HgIn4P4S (R3m), Tm on Hg's site | ML-r2SCAN+rVV10 with HSE06 band edges (remark: further charges may be stable; 4f levels left out) | E(+/0) - E_VBM: 1.16 eV
cubic Be1 Er2 Se4 (Fd-3m), substitutional F impurity at the Se site (F_Se) | ML-DFT-HSE06 (remark: further charges may be stable; 4f levels left out) | E(+/0) - E_VBM: 1.39 eV